Surrogate-model predictions

{"compound": "Pm-3n Mo3Ge(110) deposited on Pn-3m silver oxide (110)", "method": "ML-r²SCAN+rVV10", "remark": "this method failed a lab check: work of separation", "interface separation energy [J m⁻²]": 4.7}
{"compound": "Fm-3m tantalum nitride (100) deposited on Pm-3m ZrRu(110)", "method": "ML-r²SCAN+rVV10", "interface separation energy [J m⁻²]": 3.6}
{"compound": "I4/mmm tungsten disilicide (001) deposited on P-6m2 LiPd(10-10)", "method": "ML-r²SCAN+rVV10", "interface separation energy [J m⁻²]": 3.7}
{"compound": "I4/mcm Ni2B(101) on Fd-3m ScNi2(100)", "method": "ML-r²SCAN+rVV10", "interface separation energy [J m⁻²]": 4.1}
{"compound": "Pm-3m Ni3Ge(100) deposited on P-31m cadmium metaarsenate (10-10)", "method": "ML-r²SCAN+rVV10", "remark": "this method failed a lab check: work of separation", "interface separation energy [J m⁻²]": 3.2}
{"compound": "R-3m RbLaO2(0001) deposited on Pnma strontium hydride (001)", "method": "ML-r²SCAN+rVV10", "interface separation energy [J m⁻²]": 0.3}
{"compound": "Pnma yttrium fluoride (010) deposited on F-43m silicon carbide (100)", "method": "ML-r²SCAN+rVV10", "interface separation energy [J m⁻²]": 2.1}
{"compound": "P4132 Ta3Al2C(100) deposited on Pnnm nickel diantimonide (010)", "method": "ML-r²SCAN+rVV10", "interface separation energy [J m⁻²]": 2.5}